These calculated values have been blurred a little, so none is exact.

The table lists the approximate HSE06 + SOC band offset VBM(Si₀.₂₅Ge₀.₇₅) − VBM(Si₀.₁₂₅Ge₀.₈₇₅) for the Si₁₋ₓGeₓ (x = 0.75)/Si₁₋ₓGeₓ (x = 0.875) interface on a (001) Si₀.₂₅Ge₀.₇₅ substrate as -0.4 eV.
With approximate HSE06 + SOC, the band offset VBM(AlAs) − VBM(Al₀.₃₁₂₅Ga₀.₆₈₇₅As₀.₈₇₅Sb₀.₁₂₅) for the AlAs/Al₀.₃₁₂₅Ga₀.₆₈₇₅As₀.₈₇₅Sb₀.₁₂₅ interface on a (001) AlAs₀.₉₃₇₅P₀.₀₆₂₅ substrate is about -0.45 eV.
When the KTaₓNb₁₋ₓO₃ (x = 0.5)/SrHfO₃ interface on a (001) SrHfO₃ substrate is treated with approximate dielectric-dependent hybrid + SOC, the band offset VBM(KTa₀.₅Nb₀.₅O₃) − VBM(SrHfO₃) is about 0.5 eV.
The approximate HSE06 + SOC data give the band offset VBM(Al₀.₀₆₂₅Ga₀.₉₃₇₅As₀.₁₈₇₅P₀.₈₁₂₅) − VBM(GaAs₀.₃₇₅P₀.₆₂₅) for the Al₀.₀₆₂₅Ga₀.₉₃₇₅As₀.₁₈₇₅P₀.₈₁₂₅/GaAs₁₋ₓPₓ (x = 0.625) interface on a (001) Al₀.₇₅Ga₀.₂₅P substrate as about -0.19 eV.
For In0.4375Al0.4375Ga0.125As/AlP0.5Sb0.5 on InP(001), the approximate HSE06 + SOC band offset VBM(In₀.₄₃₇₅Al₀.₄₃₇₅Ga₀.₁₂₅As) − VBM(AlP₀.₅Sb₀.₅) is 0.0 eV.
Method: approximate HSE06 + SOC; property: band offset VBM(Al₀.₃₁₂₅Ga₀.₆₈₇₅P₀.₈₁₂₅Sb₀.₁₈₇₅) − VBM(GaAs); structure: the Al₀.₃₁₂₅Ga₀.₆₈₇₅P₀.₈₁₂₅Sb₀.₁₈₇₅/GaAs interface on a (001) GaAs substrate; value: about -0.4 eV.
In approximate HSE06 + SOC, the band offset VBM(Ge) − VBM(Al₀.₂₅Ga₀.₇₅As₀.₀₆₂₅P₀.₆₂₅Sb₀.₃₁₂₅) associated with the Ge/Al₀.₂₅Ga₀.₇₅As₀.₀₆₂₅P₀.₆₂₅Sb₀.₃₁₂₅ interface on a (110) GaAs substrate is about 0.49 eV.
The approximate HSE06 + SOC band offset VBM(In₀.₆₈₇₅Al₀.₃₁₂₅As) − VBM(AlAs₀.₆₂₅Sb₀.₃₇₅) for the InₓAl₁₋ₓAs (x = 0.6875)/AlAs₁₋ₓSbₓ (x = 0.375) interface on a (001) InP substrate is 0.1 eV.
We report the approximate HSE06 + SOC band offset VBM(InAs) − VBM(In₀.₆₂₅Ga₀.₃₇₅As₀.₃₇₅Sb₀.₆₂₅) for InAs/In0.625Ga0.375As0.375Sb0.625 on InAs0.8125Sb0.1875(001) as about -0.4 eV.
